Formula  Symmetry  System  Theory  Remark  Result
OsCoNb₂Si₂(001) slab  No. 20  -  ML-r2SCAN  -  vacuum work function 4.16 eV
Rh  Fm-3m  dilute As solute  ML-r2SCAN  -  solution energy relative to the elemental solute -0.21 eV
In₂TlCa₂KBr₁₂  No. 163  -  ML-r2SCAN+rVV10  -  valence-band hole effective mass 3.6 m₀
SiBiP  No. 9  -  ML-HSE06  -  estimated energy gap 0.00 eV
melt-quenched amorphous nickel-silicon-phosphorus (66 at.% Ni, 15 at.% Si and 19 at.% P)  -  -  ML-r2SCAN  a learned potential made the glass  formation energy -0.41 eV atom⁻¹
film of Pd (110) on SnO₂ (100)  -  -  ML-r2SCAN+rVV10 with HSE06 band edges  this method failed a lab check  electron injection barrier 0.11 eV
amorphous Zn83Hf13Ti4 oxide  -  -  ML-r2SCAN+rVV10  a learned potential made the glass  mass per unit volume 6.22 g/cc
HfErN₂  No. 166  neutral N-site vacancy, N-rich  ML-r2SCAN  -  formation energy 4.51 eV
ordered In₀.₅Al₀.₅F₂  No. 140  -  ML-r2SCAN  -  estimated energy gap 3.19 eV
BeLuYbRb₂F₁₀  No. 2  at 300 K  ML-r2SCAN  -  phonon thermal conductivity of the isotopically pure crystal 1.19 W m-1 K-1
BiAcCaPtO₆  No. 7  -  ML-r2SCAN  -  r2SCAN high-frequency relative permittivity 5.80
ZrRu2 on GaN(10-10)  -  -  ML-r2SCAN with HSE06 band edges  this method failed a lab check  electron injection barrier 0.93 eV